Surrogate-model predictions for known or invented materials.

ML-r²SCAN run on BaSr3Ni [No. 12] finished: λ × ρ0 = 52.4 ×10⁻¹⁶ Ω m²
ML-r²SCAN run on NbV2Sn [No. 123] finished: λ × ρ0 = 19.4 ×10⁻¹⁶ Ω m²
ML-r²SCAN+rVV10 run on CaIrS3 [No. 11] finished: λ × ρ0 = 44.6 ×10⁻¹⁶ Ω m²
ML-r²SCAN run on Y2Pd2Al [No. 127] finished: λ × ρ0 = 15.9 ×10⁻¹⁶ Ω m²
ML-r²SCAN run on Ti2Al5Ge [No. 65] finished: λ × ρ0 = 17.7 ×10⁻¹⁶ Ω m²
ML-r²SCAN run on BaRhIn6 [No. 123] finished: λ × ρ0 = 18.2 ×10⁻¹⁶ Ω m²
ML-r²SCAN run on LaIrGa [Pnma] finished: λ × ρ0 = 18.2 ×10⁻¹⁶ Ω m²
ML-r²SCAN run on Co5Ga2Bi [No. 38] finished: λ × ρ0 = 18.5 ×10⁻¹⁶ Ω m²
ML-r²SCAN run on SrAu3Ga3 [No. 59] finished: λ × ρ0 = 16.6 ×10⁻¹⁶ Ω m²
ML-r²SCAN run on RuIr2Au6 [No. 12] finished: λ × ρ0 = 13.4 ×10⁻¹⁶ Ω m²
ML-r²SCAN run on Y3Cu2 [C2/m] finished: λ × ρ0 = 23.9 ×10⁻¹⁶ Ω m²
ML-r²SCAN+rVV10 run on PSe [No. 164] finished: λ × ρ0 = 375 ×10⁻¹⁶ Ω m²
ML-r²SCAN run on BaSc5Ga7 [No. 44] finished: λ × ρ0 = 23.5 ×10⁻¹⁶ Ω m²
ML-r²SCAN+U run on Ti3Ni4SbO12 [No. 204] finished: λ × ρ0 = 80 ×10⁻¹⁶ Ω m²
ML-r²SCAN run on La2Ta14Ti7Al8Au3 [No. 129] finished: λ × ρ0 = 18.6 ×10⁻¹⁶ Ω m²
ML-r²SCAN run on LiCu2Sn3Pt9 [Pmmm] finished: λ × ρ0 = 18.6 ×10⁻¹⁶ Ω m²
ML-r²SCAN run on ScV2Zn [P4/mmm] finished: λ × ρ0 = 27.7 ×10⁻¹⁶ Ω m²
ML-r²SCAN run on MnAl13 [No. 12] finished: λ × ρ0 = 16.1 ×10⁻¹⁶ Ω m²
ML-r²SCAN+rVV10 run on YScSb [I4/mmm] finished: λ × ρ0 = 20.0 ×10⁻¹⁶ Ω m²
ML-r²SCAN run on Li2PdSb [No. 216] finished: λ × ρ0 = 11.5 ×10⁻¹⁶ Ω m²
ML-r²SCAN run on ScTi3ZnAu4 [No. 65] finished: λ × ρ0 = 20.3 ×10⁻¹⁶ Ω m²
ML-r²SCAN run on V4W5Ru [No. 123] finished: λ × ρ0 = 10.2 ×10⁻¹⁶ Ω m²
ML-r²SCAN run on Al8Ru [I4/mmm] finished: λ × ρ0 = 11.1 ×10⁻¹⁶ Ω m²
ML-r²SCAN run on SrFe2Sn2 [C2/m] finished: λ × ρ0 = 31.9 ×10⁻¹⁶ Ω m²